Neural-network predictions (not simulated directly)

At the ML-DFT (r2SCAN) level, Te2Cr3Sn (No. 69) shows a heat of formation of -0.14 eV per atom. According to ML-DFT (r2SCAN), CdS (10-10) with a Ta2C overlayer has a γ_int of 0.50 J m-2. According to ML-r²SCAN+U, LaP3O9 (Cc) has an ε_∞ of 2.53. At the ML-DFT (r2SCAN) level, a neutral O vacancy in La3Ir3O11 (Pn-3) (O-rich) shows a ΔE_f of 2.97 eV. According to ML-DFT (r2SCAN), a film of largely disordered Mg on a-Al2O3 (remark: a learned potential made the glass; this method failed a lab check) has an EWF of 3.30 eV. At the ML-r²SCAN+rVV10 with HSE06 band edges level, Ag(111) on SiO2(001) (α-cristobalite structure) shows an n-type Schottky barrier of 3.51 eV. At the ML-DFT (r2SCAN) level, PrBi2O4Br (P4/mmm) (remark: without LO-TO splitting) shows a highest phonon wavenumber at q = 0 (without LO–TO splitting) of 514 cm⁻¹. At the ML-DFT (r2SCAN) level, Ti2YNdO7 (No. 139) shows a modulus of rigidity of 95 GPa. According to ML-hybrid DFT (HSE06), GaCd2AsS2 (No. 36) has a predicted bandgap of 1.70 eV. According to ML-DFT (r2SCAN), amorphous Sn85Mo15 oxide (remark: a learned potential made the glass) has an ε(0) of 14.8. At the ML-DFT (r2SCAN) level, the (001) triclinic NbBiO4 surface shows an E_vac − E_VBM of 6.91 eV. At the ML-hybrid DFT (HSE06) level, a neutral Se vacancy (V_Se) in Mg3CdSe4 (No. 215) (Se-rich limit) shows a ΔE_f of 3.76 eV. According to ML-HSE06+SOC, the InP0.375As0.625/InP interface, strained to GaP0.0625Sb0.9375 (001) (remark: this method failed a lab check) has a conduction band offset ΔE_c (positive if lower in InAs0.625P0.375) of 0.29 eV. According to ML-RPBE, the (100) surface of YSc (P4/mmm) has a N adsorption energy (RPBE) of -3.22 eV. At the ML-r²SCAN with HSE06's shift level, a-Si0.78Al0.22O0.532N0.905 (remark: a learned potential made the glass; this method failed a lab check) shows a predicted Tauc band gap of 4.99 eV. At the ML-HSE06+SOC level, the AlSb0.9375P0.0625/In0.1875Al0.8125As0.8125Sb0.1875 interface, strained to GaSb (001) (remark: this method failed a lab check) shows a conduction band offset ΔE_c (positive if lower in AlP0.0625Sb0.9375) of -0.40 eV. According to ML-r²SCAN+rVV10 with HSE06 band edges, HfO2 (−111) (baddeleyite type) with an Al3Sc (111) overlayer has an n-type Schottky barrier of 1.58 eV. According to ML-r²SCAN with hybrid band edges, amorphous Sr0.7Y0.3O1.15 on GaN (remark: a learned potential made the glass; this method failed a lab check) has a conduction band offset ΔE_c (positive if lower in GaN) of 1.22 eV. According to ML-HSE06+SOC, the Ga0.9375In0.0625Sb/Al0.9375Ga0.0625As0.375Sb0.625 interface, strained to AlAs0.0625Sb0.9375 (001) (remark: this method failed a lab check) has a valence band offset ΔE_v (positive if lower in Al0.9375Ga0.0625As0.375Sb0.625) of 0.53 eV. According to ML-DFT (r2SCAN), carbon in molybdenum at 850 K has a free energy of solute segregation to grain boundaries of -2.20 eV. At the ML-DFT (r2SCAN) level, a-(TiO2)0.56(SnO2)0.41(MgO)0.03 (remark: a learned potential made the glass) shows an ε(0) of 20.9. At the ML-r²SCAN with HSE06 band edges level, a Ti substitutional on Ga (Ti_Ga) in GaCd2AgS4 (No. 121) (growth conditions giving the lowest defect formation energy) (remark: further charges may be stable) shows a defect formation energy E^f for a mid-gap Fermi level of 0.50 eV. At the ML-r²SCANh level, MgZn31O16Se16 (No. 5) shows a predicted bandgap of 1.80 eV. According to ML-r²SCAN+rVV10, the ML PtS2/TaS2 interface has a W_ad (unrelaxed) of 0.29 J m-2. At the ML-r²SCAN with HSE06's shift level, a-Ge41Sb26Se33 (remark: a learned potential made the glass; this method failed a lab check) shows a predicted Tauc band gap of 0.43 eV. According to ML-DFT (r2SCAN), Li2S2O8 (No. 2) (absolute temperature 300 K) has a lattice thermal conductivity κ_pure of isotopically pure material of 1.80 W/mK. At the ML-r²SCAN+rVV10 level, a neutral S vacancy (V_S) in Bi2SnS4 (No. 62) (S-rich limit) shows a ΔE_f of 1.76 eV. According to ML-r²SCAN+U+rVV10, NiTlK2Te6 (No. 2) has an electron effective mass of 0.59 m₀. At the ML model of a dielectric-dependent hybrid+SOC level, β-Al0.5In0.5GaO3/β-AlGaO3 on β-In0.25Ga1.75O3(001) (remark: this method failed a lab check) shows a conduction band offset ΔE_c (positive if lower in β-Al0.5In0.5GaO3) of 0.79 eV. At the ML-DFT (r2SCAN) level, Al3RhZn2Ca2 (No. 8) shows an incompressibility of 59 GPa. According to ML-r²SCAN+rVV10, C7H5KOS (No. 15) has an electron effective mass of 3.9 m₀. According to ML-r²SCAN+rVV10, a-(Al2O3)0.527(Ta2O5)0.259(HfO2)0.214 (remark: a learned potential made the glass) has a formation energy of -3.21 eV per atom.